ML-r²SCAN gives orthorhombic La2CuN (Cmcm) a plasma frequency of 3.24 eV.
ML-r²SCAN predicts that Ag8As (I4/mmm) has a plasma frequency of 5.25 eV.
ML-r2SCAN+rVV10 predicts that monoclinic Sr2LaYO4 (P2/m) has a plasma frequency of 3.94 eV.
ML-r²SCAN predicts that orthorhombic Y6MgNi2 (Immm) has a plasma frequency of 1.55 eV.
ML-r²SCAN gives tetragonal Pd7InSb2 (I4/mmm) a plasma frequency of 4.79 eV.
ML-r²SCAN gives monoclinic Ca4Cu3Au5 (Pm) a plasma frequency of 4.44 eV.
ML-r²SCAN predicts that orthorhombic Ti5TaRu6 (Immm) has a plasma frequency of 4.23 eV.
ML-r²SCAN gives hexagonal Zr4FeZn (P-6c2) a plasma frequency of 2.45 eV.
ML-r²SCAN predicts that monoclinic Ti2Cr3Ge4 (P21/c) has a plasma frequency of 1.71 eV.
ML-r²SCAN gives tetragonal Ca2Al3GaGe4 (P-4m2) a plasma frequency of 5.22 eV.
ML-r²SCAN predicts that Tm2HfN3 (Immm) has a plasma frequency of 5.57 eV.
ML-r2SCAN+rVV10 gives tetragonal BaNiZnP (P4/nmm) a plasma frequency of 4.53 eV.
ML-r²SCAN predicts that orthorhombic Sc3CuGa2 (Cmcm) has a plasma frequency of 2.65 eV.
ML-r²SCAN gives Li4In3Sn2O10 (R3m) a plasma frequency of 2.26 eV.
ML-r²SCAN gives orthorhombic Sr2Pt3Au4 (Fmmm) a plasma frequency of 3.76 eV.
ML-r²SCAN gives orthorhombic Am4Ge2Mo4O15 (Immm) a plasma frequency of 0.70 eV.